non-crystalline 31.1In<sub>2</sub>O<sub>3</sub>–48.5SnO<sub>2</sub>–15.2Al<sub>2</sub>O<sub>3</sub>–5.3Ga<sub>2</sub>O<sub>3</sub> (mol%)
functional: ML-r2SCAN+rVV10
remark: a learned potential made the glass
mass density: 6.10 g/cm3

non-crystalline 60B<sub>2</sub>O<sub>3</sub>–40CaO (mol%)
functional: ML-r2SCAN+rVV10
remark: a learned potential made the glass
E<sub>form</sub>: -2.78 eV per atom